Estimates only: a machine-learned model predicted what each named method would give, and no value below is a calculation or measurement. Some random noise has been added.

With the surrogate r2SCAN functional, the segregation energy (final minus initial energy as the dopant leaves the semiconductor interior for the best interface site) for interstitial Ru at the Pt2Ge/Si(111) interface (remark: an idealized interface) works out to -1.3 eV.
The bulk-to-interface transfer energy (dopant energy at the best interface site minus that in the semiconductor) for the B_Si substitutional defect at the AuZn (relaxed from COD 1510322)/Si(110) interface (remark: an idealized interface), according to surrogate r2SCAN, is about -0.6 eV.
With exchange and correlation described by surrogate r2SCAN, the interface segregation energy (referenced to the dopant inside the semiconductor, negative if the best interface site attracts it) for the N interstitial at the interface of BaGe6 on Si(001) (remark: an idealized interface) is -2.4 eV.
If surrogate r2SCAN is used for the VSi2 (CrSi2 type)/SiGe(001) heterointerface hosting an extra Nb atom between lattice sites (remark: an idealized interface), the resulting interface segregation energy (lowest-energy interface site minus semiconductor bulk site) is about -2.7 eV.
Surrogate r2SCAN | one vanadium atom in an interstitial position at the boundary between Si(111) and a film of Re (remark: an idealized interface) | dopant segregation energy | -2.42 eV
Here the interfacial segregation energy for the Ga-on-Si substitution at the interface that SiGe(110) forms with Sc (remark: an idealized interface) is given by surrogate r2SCAN as about -0.43 eV.
